Estimates, from a fitted model

For each compound: ML-estimated formation enthalpy [eV/atom]; ML-estimated melting point T_m [kelvin]
In0.9Bi0.1 is -0.06, 400
AlI3Cl12 is -0.69, 346
SrSN2 is -0.61, 942
Y2Te3 (yttrium telluride) is -1.6, 1798
AuF2 is -1.0, 668
Y5N3 (yttrium nitride) is -1.5, 2239
Cs3InF6 (cesium indium fluoride) is -3.0, 1135
Si2Au is -0.03, 1078
Pd0.8Ru0.2S1.92 (palladium ruthenium sulfide) is -0.34, 1040
NaAsH6 is 0.03, 373
Cs3K4AlTe5 (cesium potassium aluminum telluride) is -1.2, 992
Ge0.08Mn0.92O2 is -1.8, 1648
Sc2AlF9 (P-3m1) is -4.1, 1511
Ca4SnN4 is -0.9, 1681
Lu-Ag compound LuAg3 is -0.22, 1262
Cu1.8S0.4Se0.6 is -0.20, 1216